Estimates, from a fitted model

For each compound: ML-estimated shear modulus [GPa]; ML-estimated Debye temperature [K]; ML-estimated melting point [K]; ML-estimated bulk modulus B [GPa]; ML-estimated thermal conductivity λ [W/(m K)]
Al₂Na₃Ba₃F₁₅ = 26.4, 340, 1120, 51, 1.81
Mn₂.₄₃Fe₀.₄₇Hg₀.₀₈₄Ca₀.₀₃₆Al₁.₉₈Si₃O₁₂ = 94, 700, 1666, 178, 3.93
Nb₂P₀.₉As₀.₁C = 142, 580, 2637, 232, 33.0
In₂Cs₃I₉ = 5.6, 100, 709, 10.4, 0.343
Fe2S4Zn = 29.9, 340, 1291, 75, 4.75
CBr₃ = 4.86, 130, 274, 8.5, 1.53
Ir5P3 (P63/mcm) = 90, 280, 1812, 265, 24.5
Ni3Pd2 = 65, 360, 1596, 182, 108